Rough figures, taken from calculations and perturbed at random

At the approximate HSE06 level, substitutional Ga on the Al site immediately neighbouring the O monovacancy in θ-Al2O3 shows a binding energy (positive if they attract) (Ga_Al(0) + v_O(0) → Ga_Al–v_O(0)) of 1.23 eV.
At the approximate HSE06 level, N on Si's site next to interstitial C in diamond cubic Si shows a reaction energy gain for N_Si(+1) + C_i(0) → N_Si–C_i(+1) of 3.47 eV.
According to approximate HSE06, a nearest-neighbor pair of a N_i interstitial and a sulfur atom occupying a carbon site in 4H-SiC (space group P63mc) (remark: N_i can rearrange into a lower defect) has a reaction energy gain for S_C(0) + N_i(-1) → S_C–N_i(-1) of 0.87 eV.
At the approximate HSE06 level, the N_O-Cu_i pair in monoclinic HfO2 shows a binding energy for N_O(+2) + Cu_i(+2) → N_O–Cu_i(+4) of -0.87 eV.
According to approximate HSE06, a missing oxygen atom beside the aluminum vacancy in rhombohedral LaAlO3 has an energy gain upon v_Al(-3) + v_O(+1) → v_Al–v_O(-2) of 0.88 eV.
According to approximate HSE06, a nearest-neighbor pair of the N vacancy and a C atom occupying a Ga site in hexagonal GaN (remark: C_Ga–v_N can rearrange into a lower defect) has a binding energy (positive if they attract) (Fermi level at mid-gap) of 1.01 eV.
At the approximate HSE06 level, the 1NN complex of substitutional Al on the Zr site with substitutional La on the Hf site in Hf0.5Zr0.5O2 in hafnia's polar orthorhombic form, with Hf and Zr in alternate (001) planes (remark: the host may rearrange around Al_Zr–La_Hf(0)) shows a binding energy for all-neutral constituents of 1.55 eV.
According to approximate HSE06, N at a site normally held by P and the N-on-P substitution side by side in zinc-blende InP has a neutral complex dissociation energy of -0.6 eV.
At the approximate HSE06 level, C on Si's site next to Hf on Si's site in α-quartz SiO2 (remark: C_Si–Hf_Si can rearrange into a lower defect) shows an equilibrium binding energy at the valence band's top of 1 eV.
According to approximate HSE06, the Cl_Se-Re_W complex in bulk 2H-WSe2 (remark: the donor level of Re_W is probably too deep) has a defect-pair binding energy for Cl_Se(0) + Re_W(0) → Cl_Se–Re_W(0) of 0.62 eV.
At the approximate HSE06 level, F on O's site next to N on O's site in InGaZnO4 (space group P2/m) (an ordered alloy) shows a binding energy at E_F = the conduction band's bottom of 0.44 eV.
According to approximate HSE06, an Ag atom occupying a Zn site next to substitutional Ga on the Zn sublattice in wurtzite ZnO has a binding energy (positive if they attract) (Ag_Zn(-1) + Ga_Zn(+1) → Ag_Zn–Ga_Zn(0)) of 0.41 eV.
According to approximate HSE06, the Hf_Zr-Sc_Zr pair in monoclinic ZrO2 (space group P21/c) has a binding energy (Fermi level at the conduction band's bottom) of 0.03 eV.
According to approximate HSE06, the Al_Si-Al_Si complex in sinoite (Si2N2O) has a complex binding energy for total charge 0 of 0.73 eV.